Surrogate-model predictions

With ML-estimated r2SCAN, we obtain for the -2 state of Nb_Si bound to a nearest-neighbour Si vacancy in SiC (3C) a hopping barrier for long-range diffusion of 3.74 eV.
With ML-HSE06, we obtain for Ti_Ge + V_Ge complex, q = +1 in germanium a migration enthalpy of 1.5 eV.